Ca4GeY5 [P4/mmm, tetragonal] by ML-DFT-r2SCAN → stiffness matrix element C12 17 GPa
Sc4As3Se [Cmmm, orthorhombic] by ML-r2SCAN+rVV10 → stiffness matrix element C12 35 GPa
ZnCr(PO4)2 [P-3, trigonal] by ML-r2SCAN+U → stiffness matrix element C12 31 GPa
K2PbCl6 [Fm-3m] by ML-r2SCAN+rVV10 → stiffness matrix element C12 12 GPa